Within ML-HSE06 + SOC, In0.75Al0.25As/In0.4375Al0.4375Ga0.125As on GaAs(001) (remark: this method failed a lab check) is found to have a band offset VBM(In0.75Al0.25As) − VBM(In0.4375Al0.4375Ga0.125As) of 0.21 eV.